Surrogate-model predictions

orthorhombic Ni₃B(011)/orthorhombic Ir₂Si(001) stack
functional: ML-estimated r2SCAN+rVV10
work of separation: 4.8 J/m²

Pm-3m SrZrO3(110) on Cmme Pb2OClF(010)
functional: ML-estimated r2SCAN+rVV10
work of separation: 0.9 J/m²

orthorhombic ZrSi(010)/hexagonal Ti₂GaC(0001) stack
functional: ML-estimated r2SCAN+rVV10
work of separation: 4.4 J/m²

interface between La(001) and antifluorite-type Na₂O(110)
functional: ML-estimated r2SCAN+rVV10
remark: this method failed a lab check: a work of adhesion's change between two substrates
work of separation: 1.4 J/m²

CrB-type TaB(010)/orthorhombic SrZnO₂(100) stack
functional: ML-estimated r2SCAN+rVV10
remark: this method failed a lab check: work of separation
work of separation: 2.2 J/m²

δ-Ni₂Si(001)/SiO₂(110) [I-42d] stack
functional: ML-estimated r2SCAN+rVV10
remark: this method failed a lab check: work of separation
work of separation: 1.8 J/m²

P63/mmc Zr2InN(0001) on P63/mmc Ru(10-10)
functional: ML-estimated r2SCAN+rVV10
work of separation: 5.3 J/m²

cubic LaMg₂(111)/orthorhombic Si₂N₂O(100) stack
functional: ML-estimated r2SCAN+rVV10
remark: this method failed a lab check: work of separation
work of separation: 3.7 J/m²

interface between Ir(111) and rock salt-type VC(110)
functional: ML-estimated r2SCAN+rVV10
remark: this method has passed no lab check, and failed one on pairs that react
work of separation: 5.2 J/m²

cubic TmMg(100)/rhombohedral BaTiF₆(10-10) stack
functional: ML-estimated r2SCAN+rVV10
remark: this method failed a lab check: work of separation
work of separation: 2.1 J/m²

tetragonal TiAl₃(001)/body-centered tetragonal In(101) stack
functional: ML-estimated r2SCAN+rVV10
work of separation: 2.2 J/m²

Pnma NdRhO3(011) on I41/amd HfSiO4(110)
functional: ML-estimated r2SCAN+rVV10
work of separation: 1.8 J/m²

cubic LaB₆(111)/cubic LaSe(100) stack
functional: ML-estimated r2SCAN+rVV10
work of separation: 1.2 J/m²

interface between CuZn(110) and litharge-type PbO(001)
functional: ML-estimated r2SCAN+rVV10
remark: this method failed a lab check: a work of adhesion's change between two substrates
work of separation: 0.5 J/m²

interface between Ce(111) and monazite-type LaPO₄(010)
functional: ML-estimated r2SCAN+rVV10
remark: this method failed a lab check: a work of adhesion's change between two substrates
work of separation: 1 J/m²

hexagonal Re(10-10)/AlB2-type YSi₂(10-11) stack
functional: ML-estimated r2SCAN+rVV10
work of separation: 3.6 J/m²